According to ML-r²SCAN, Ca$_{14}$Mn$_3$P$_{21}$IrRh$_7$ (space group P6$_3$/mmc, hexagonal) has a plasma frequency ω$_p$ of 1.75 eV. According to ML-r²SCAN, ZnLa2O4 (space group Fd-3m) has a direction-averaged coefficient of linear thermal expansion (CLTE) at 300 K of 9.8 10⁻⁶/K. At the ML-r²SCAN level, amorphous Ir$_{0.65}$Nb$_{0.1}$Al$_{0.08}$Si$_{0.17}$ (remark: a learned potential made the glass; the modulus is about 15% above a fully relaxed glass's) shows an E-modulus of 177 GPa. At the ML-r²SCAN level, the (111) surface of Ca2Mg2TiZn2Cu6 (space group P4/mmm) shows an E$_{surf}$ of 1.14 J/m2.